ML estimates for real and hypothetical materials (not simulated directly)

Formula & Space group & Case & Functional & Surface formation energy [J m-2] \\
\hline
Sr₂Zr₃Ge & Fmmm, orthorhombic & (110) surface & ML-r²SCAN & 0.8 \\
Mg₂AuAlSe₄ & I4̄2m, tetragonal & (110) surface & ML-r2SCAN+rVV10 & 0.5 \\
SrCu₆Sb₄ & P6̄, hexagonal & (101̄0) surface & ML-GGA-PBEsol & 0.5 \\
Cs₁₀Ge₄Te₃ & R3m, rhombohedral & (101̄4) surface & ML-r2SCAN+rVV10 & 0.2 \\
RbMnP & P4/nmm, tetragonal & (001) surface & ML-r2SCAN+rVV10 & 0.1 \\
RbTlPbCl4 & P4/nmm & (112) surface & ML-r2SCAN+U+rVV10 & 0.2 \\
Ta₂VN₅ & Pnma, orthorhombic & (001) surface & ML-r²SCAN & 1.1 \\
Ca2Pd6Bi & C2/m & (201) surface & ML-r²SCAN & 1.0 \\
Mn2GaGe & I4mm & (100) surface & ML-r²SCAN & 1.0 \\
ThPt₁₂ & R3̄m, rhombohedral & (112̄3) surface & ML-r²SCAN & 1.6 \\
GdRhO3 & Pnma & (021) surface & ML-r²SCAN & 1.9 \\
BaCo₂Ge₂ & I4/mmm, tetragonal & (101) surface & ML-r²SCAN & 1.1 \\
KTlNS3 & Cc & (11-2) surface & ML-r2SCAN+rVV10 & 0.3 \\
Ti₄Ag₃ & I4/mmm, tetragonal & (100) surface & ML-r²SCAN & 1.8 \\
ZrPd₂Al₅ & I4/mmm, tetragonal & (112) surface & ML-r²SCAN & 1.6 \\
Mg₃Ag & Pmmn, orthorhombic & (001) surface & ML-r²SCAN & 0.8 \\
C₂H₇NO₃S & P2₁/c, monoclinic & (100) surface & ML-r2SCAN+U & 0.1 \\
Rb2TiMoN4 & I-4 & (100) surface & ML-r²SCAN & 1.2 \\
Ti₆BeP & Pm3̄, cubic & (110) surface & ML-GGA-PBEsol & 2.1 \\
Mn3RhTe8 & R-3m & (01-12) surface & ML-r²SCAN & 0.3 \\
ordered CdSe₀.₈S₀.₂ & P3m1, trigonal & (112̄0) surface & ML-r2SCAN+rVV10 & 0.4 \\
InTaO & P21/m & (210) surface & ML-r²SCAN & 0.8 \\
K4Li3Tl2Al3F18 & Immm & (001) surface & ML-r²SCAN & 0.4 \\
Cd2Zn3O5 & P4/mmm & (105) surface & ML-r²SCAN & 0.8 \\
Pb6Ca2HfSn2Te13 & P-1 & (010) surface & ML-r2SCAN+rVV10 & 0.3 \\
LaAg₁₀Ga₂ & Fmmm, orthorhombic & (011) surface & ML-r²SCAN & 0.9 \\
Na₂UTiN₄ & P2/m, monoclinic & (201̄) surface & ML-r²SCAN & 0.8 \\
SrRhCuSi₂ & I4̄m2, tetragonal & (001) surface & ML-r²SCAN & 1.1 \\
BeCr2Ge2O8 & I41/acd & (001) surface & ML-r²SCAN & 1.5 \\
Cu₂SnO₄ & P4₁22, tetragonal & (210) surface & ML-r²SCAN & 1.2 \\
CaHf₆ZnGa & Pm3̄, cubic & (110) surface & ML-r²SCAN & 1.6 \\
Zr₂Rh₃Ga₅ & Ibam, orthorhombic & (121) surface & ML-r²SCAN & 1.6 \\